## (001) WZnYNaO6 surface in P2_1
ML-DFT (r2SCAN) results
ionization potential: 5.6 eV

## (110) O6NP5 surface in C222
ML-DFT (r2SCAN) results
ionization potential: 6.5 eV

## (012) Ba2Ge3O8 surface in P2_1
ML-DFT (r2SCAN) results
ionization potential: 5.4 eV

## (130) VGa3O6 surface in Cmc2_1
ML-r²SCAN+U results
ionization potential: 5.1 eV

## (10-11) WO3 surface in R-3
ML-DFT (r2SCAN) results
ionization potential: 8.6 eV

## (100) VNaO3 surface in P-1
ML-DFT (r2SCAN) results
ionization potential: 6.7 eV

## (100) S2MnO3 surface in Cmc2_1
ML-DFT (r2SCAN) results
ionization potential: 5.8 eV

## (111) Sr4AgGe2ON5 surface in P-1
ML-DFT (r2SCAN) results
ionization potential: 3.0 eV

## (0001) Ir2MnBaO6 surface in P6_3/m
ML-DFT (r2SCAN) results
ionization potential: 1.5 eV

## (0001) DyNaS2 surface in P6_3/mmc
ML-r²SCAN+rVV10 results
remark: 4f levels left out
ionization potential: 3.3 eV

## C7H8AgN3O4 in P-1, (001) surface
ML-DFT (r2SCAN) results
ionization potential: 5.5 eV

## (210) Be4SiN4 surface in P-43m
ML-DFT (r2SCAN) results
ionization potential: 5.3 eV